Approximate values from a learned model for real and hypothetical materials

When Ta3B4 on GaN(10-10) is calculated with ML-r2SCAN, the interface energy is 2.06 J/m². When the BP(110)/WGe2 interface is calculated with ML-r2SCAN, the interface energy is 1.91 J/m². We ran ML-r2SCAN on the In2AsP(110)/HfSn interface and found that its interface energy is 0.11 J/m². When Nb2Se on Si(110) is calculated with ML-r2SCAN, the interface energy is 0.55 J/m². When the α-Ga2O3(0001)/Rh2Ge interface is calculated with ML-r2SCAN, the interface energy is 1.67 J/m². We ran ML-r2SCAN on OsO2 on CdSe(0001) and found that its interface energy is 0.08 J/m². We ran ML-r2SCAN on the H-terminated diamond(001)/ErSb interface and found that its interface energy is 1.33 J/m². We ran ML-r2SCAN on Yb on 6H-SiC(000-1) and found that its interface energy is 1.13 J/m². When the H-terminated diamond(111)/CoAl interface is calculated with ML-r2SCAN, the interface energy is 1.07 J/m². When Re2P on Cd2SeTe(001) is calculated with ML-r2SCAN, the interface energy is 1.50 J/m². We ran ML-r2SCAN on the AlGaAs2(110)/MoNi3 interface and found that its interface energy is 0.94 J/m². We ran ML-r2SCAN on the CdZnTe2(110)/Mo2N interface and found that its interface energy is 1.21 J/m².